compound & space group & system & theory & ionization potential [eV] \\
\hline
Ca13K2I24 & P-1 & (001) surface & ML-r2SCAN+U+rVV10 & 4.57 \\
orthorhombic FeMg2O6P & Pnma & (301) face & ML-r2SCAN meta-GGA & 5.70 \\
cubic SrBaLiKH6 & F-43m & (210) face & ML-r2SCAN meta-GGA & 4.26 \\
rhombohedral Mo2Nb3LiO14 & R32 & (0001) face & ML-r2SCAN meta-GGA & 8.64 \\
orthorhombic Be2MgTe3 & Imm2 & (010) face & ML-r2SCAN meta-GGA & 5.70 \\
rhombohedral ThSrAs2 & R-3m & (01-12) face & ML-r2SCAN meta-GGA & 4.02 \\
cubic Te2PoO8 & Fd-3m & (331) face & ML-r2SCAN meta-GGA & 6.97 \\
TiO2 & P3221 & (11-20) surface & ML-DFT (PBEsol) & 8.08 \\
rhombohedral Rb2SiB2O6 & R-3m & (0001) face & ML-r2SCAN meta-GGA & 3.16 \\
monoclinic C4H12N2NiO6S2 & P21/c & (010) face & ML-r2SCAN meta-GGA & 5.37 \\
orthorhombic FeLiSb2O7 & Pnna & (101) face & ML-r2SCAN+U+rVV10 & 6.54 \\
monoclinic MoSiO5 & Cc & (010) face & ML-r2SCAN+rVV10 & 8.21 \\
monoclinic CoGaO3 & C2/m & (100) face & ML-r2SCAN+rVV10 & 6.11 \\
trigonal Cd4Sb2O9 & P-3c1 & (0001) face & ML-r2SCAN meta-GGA & 5.95 \\
triclinic MnLaN3 & P-1 & (001) face & ML-r2SCAN meta-GGA & 3.41 \\
monoclinic Li2K2Se3 & C2/m & (131) face & ML-r2SCAN+rVV10 & 3.93 \\